A neutral missing oxygen atom in Mg₃OSe₂ (Cc) (μ_O at the O-rich limit) was studied in ML-r2SCAN+rVV10, where its change in total magnetic moment equals 0.0 μ_B.
A neutral missing nitrogen atom in Sm₅N₆ (C2/m) (μ_N at the N-rich limit) was studied in ML-DFT-r2SCAN (remark: 4f moments left out), where its change in total magnetic moment equals 0.0 μ_B.
Within ML-r2SCAN+rVV10, a neutral missing hafnium atom in Be₂HfS₄ (I4/mmm) (μ_Hf at the Hf-rich limit) is found to have a change in total magnetic moment of 0.0 μ_B.
Within ML-r2SCAN+rVV10, a neutral missing bismuth atom in Bi₂AsS₂ (C2/m) (μ_Bi at the Bi-rich limit) is found to have a change in total magnetic moment of 0.0 μ_B.